| Formula | Symmetry | Case | Method | Remark | Result |
|---|---|---|---|---|---|
| Li₈GeP₄ | #227 | - | ML-r²SCAN | - | electron effective mass 0.34 electron masses |
| amorphous Mg–Al–Ta–O (25.2 at.% Mg, 16.8 at.% Al, 2.2 at.% Ta and 55.8 at.% O) | - | - | ML-HSE06 | a learned potential made the glass | predicted gap with tail states 4.78 eV |
| Cu₂GeBi₄W₂ | #205 | - | an ML model of the bands' velocities (r2SCAN, with PBEsol's spin-orbit correction) | - | plasma energy in r2SCAN 2.67 eV |
| AlSiAsS | #156 | - | ML-HSE06 | - | electronic permittivity 6.89 |
| CsIr₄Hf₃Si | #129 | - | ML-r2SCAN+rVV10 | - | formation energy -0.83 eV per atom |
| MgBeSn₂P₄ | #82 | C incorporated on the P sublattice (CP) | ML-r2SCAN with HSE06 band edges | further charges may be stable | transition level above valence band (0/-1) 0.13 eV |
| Li₂Mg₂Mo₃O₈ | #8 | - | ML-r²SCAN | - | static dielectric constant 14.1 |
| Ta₇TiSn₁₆(315) surface | #22 | - | ML-r²SCAN | - | surface energy 1.17 J/m² |